# Output of a DFT surrogate for known or invented materials

| Crystal | Symmetry | System | Functional | Remark | Result |
|---|---|---|---|---|---|
| Na3U2NpS6 | C2/m | - | ML-r2SCAN | - | maximum ρλ over the transport axes 589 ×10⁻¹⁶ Ω m² |
| Sc3NiZn2Sn3 | P-62m | - | ML-r2SCAN | - | C44 60.5 GPa |
| Ca3ZnS3 | Cmcm | - | ML-r2SCAN shifted to the HSE06 gap | - | Δn(589 nm) 0.33 |
| Sc6Ir5Pd | Cmmm | - | ML-r2SCAN | - | C66 49.0 GPa |
| Mg4ZnS5 | I-4 | - | ML-DD-r2SCANH with spin-orbit coupling | - | Eg^dir − Eg (DD-r2SCANH) 0.002 eV |
| Na2Te2O5 | C2/c | at 300 K | ML-r2SCAN+U | - | thermal diffusivity due to phonons 0.74 mm²/s |
| W(110) on LaScO3(100) (orthorhombic perovskite structure) | - | - | ML-r2SCAN+rVV10 | this method failed a lab check | work of adhesion (capped at twice the metal surface energy) 2.04 J m-2 |
| FeYAs2O6 | C2/c | - | ML-r2SCAN+U+rVV10 | - | max. phonon frequency 809 cm^-1 |
| LaZn12 | I4/mmm | - | ML-r2SCAN | - | bulk-to-shear modulus ratio 1.54 |
| AuIrAl4Sn2 | P4/mmm | - | ML-r2SCAN | - | volume-specific absorption cross-section σ_abs/V of a small sphere in H₂O (400–700 nm) 13.5 μm²/μm³ |
| Rb3Y2TlCd2Au2S8 | I-4 | - | ML-r2SCAN+rVV10 shifted to the HSE06 gap | - | direct-transition absorption coefficient α(589 nm) 0.1 per μm |
| Sr2As4GaSi3 | P-4m2 | - | ML-r2SCAN | - | ε1 at 633 nm 8.3 |